Machine-learning estimates, not calculations

{"compound": "4H-carborundum", "system": "Cu-F pair (Cu_i–F_i)", "method": "ML-HSE06", "remark": "shallow levels aren't counted", "transition level below conduction band (+2/0) [eV]": 2.62}
{"compound": "polar orthorhombic hafnium(IV) oxide", "space_group": "Pca2_1", "system": "As-N pair (As_O–N_i)", "method": "ML-predicted HSE06", "binding energy (positive if they attract) (As_O(+3) + N_i(+1) → As_O–N_i(+4)) [eV]": 1.54}
{"compound": "monoclinic ZrO2 (zirconium(IV) oxide)", "space_group": "P2_1/c", "system": "O-vacancy-assisted migration of O-site Se, monoclinic, charge state +2", "method": "ML-HSE06", "migration barrier [eV]": 2.5}
{"compound": "alpha-aluminum(III) oxide", "system": "Cu-Fe pair (CuAl–FeAl)", "method": "ML-HSE06", "remark": "shallow levels aren't counted", "transition level above valence band (+2/+1) [eV]": 0.37}